Surrogate-model predictions

HfRu(110) [Pm-3m] deposited on La₂Si₂O₇(011) [P2₁/c]
functional: ML-predicted r²SCAN+rVV10
remark: this method failed a lab check: work of separation
ideal work of separation: 1.3 J m⁻²